compound & symmetry & theory & result \\
\hline
C$_6$H$_{16}$Cl$_4$Ru$_4$Pt & P2$_1$/c, No. 14 & ML-r2SCAN+SOC & conduction spin splitting coefficient α 0.000 eV Å \\
Au1 Ba4 Pd1 & P4/mmm, No. 123 & ML-r2SCAN & lowest plasma frequency 2.6 eV \\